Machine-learning estimates, not calculations

Calculations on the complex formed by substitutional Ta on the Hf site and substitutional B on the Hf site in monoclinic hafnium oxide with surrogate HSE06 yield a binding energy (positive if they attract) (B_Hf(-1) + Ta_Hf(-1) → B_Hf–Ta_Hf(-2)) of 0.43 eV.